Surrogate-model predictions for known or invented materials

Q: What does ML-r2SCAN+rVV10 give for CuLa2Ni2 (space group Immm, no. 71)?
A: The bulk modulus is 78 GPa.

Q: What does ML-r2SCAN+rVV10 with HSE06 band edges give for Ni(100)/1L WSSe (S side down) (remark: this method failed a lab check)?
A: The electron barrier is 0.70 eV.